# Learned estimates of DFT results for known or invented materials

formula; symmetry; theory; work function [eV]
orthorhombic SrMg4Ag(101); Pmma; ML-DFT (r2SCAN); 3.0
rhombohedral Y3NbNi(21-31); R-3; ML-r2SCAN+rVV10; 3.2